# Predictions of a model fitted to DFT for real and hypothetical materials (not simulated directly)

crystal; functional; remark; E_form [eV/atom]
Se₀.₄Te₀.₂₉Si₀.₂₄Ge₀.₀₇ glass; ML-r2SCAN+D3; a learned potential made the glass; -0.2
Se₀.₄₇As₀.₄₂Sb₀.₁₁ glass; ML-r2SCAN+D3; a learned potential made the glass; 0.0
amorphous Sb22Te78; ML-r2SCAN+D3; a learned potential made the glass; 0.0
amorphous Si50La36Al14 oxide; ML-DFT (r2SCAN); a learned potential made the glass; -3.3
S₀.₅₅Ge₀.₂₅Sb₀.₂ glass; ML-r2SCAN+D3; a learned potential made the glass; -0.2
amorphous Ga40S46Te14; ML-r2SCAN+D3; a learned potential made the glass; -0.6
Al₀.₄₃Si₀.₃₈Mg₀.₁₉O₁.₅₉ glass; ML-DFT (r2SCAN); a learned potential made the glass; -3.0
Se₀.₆₂As₀.₂₂Si₀.₁₆ glass; ML-r2SCAN+D3; a learned potential made the glass; -0.2
silicon aluminum oxynitride glass (Al/(Si+Al) = 0.1, N/(N+O) = 0.22); ML-DFT (r2SCAN); a learned potential made the glass; -2.4
amorphous Ge oxynitride with 12% N; ML-DFT (r2SCAN); a learned potential made the glass; -1.9
Ge₀.₅₁Se₀.₄₉ glass; ML-r2SCAN+D3; a learned potential made the glass; -0.1
S₀.₅₆Ga₀.₄Se₀.₀₄ glass; ML-r2SCAN+D3; a learned potential made the glass; -0.7
Te₀.₈₆Ge₀.₁₄ glass; ML-r2SCAN+D3; a learned potential made the glass; 0.1
amorphous Al56Ta30La14 oxide; ML-DFT (r2SCAN); a learned potential made the glass; -3.2
gallium magnesium scandium oxynitride glass (Mg/(Ga+Mg+Sc) = 0.17, Sc/(Ga+Mg+Sc) = 0.08, N/(N+O) = 0.08); ML-DFT (r2SCAN); a learned potential made the glass; -2.3
lanthanum silicon oxynitride glass (Si/(La+Si) = 0.5, N/(N+O) = 0.4); ML-DFT (r2SCAN); a learned potential made the glass; -2.6